ML-r2SCAN+rVV10 gives the (10-11) surface of In5Ga5Bi in P-6m2 a γ_surf of 0.56 J/m^2.